## TePbS3 (space group Pmma)
ML-HSE06 with spin-orbit coupling results
predicted energy band gap: 0.94 eV

## β-Al1.25In0.25Ga0.5O3/β-Al0.75In0.5Ga0.75O3 heterostructure, coherently strained to (001)-oriented β-Ga2O3
an ML model of a dielectric-dependent hybrid + spin-orbit coupling results
remark: this method failed a lab check
CBO (β-Al0.75In0.5Ga0.75O3 relative to β-Al1.25In0.25Ga0.5O3): -0.60 eV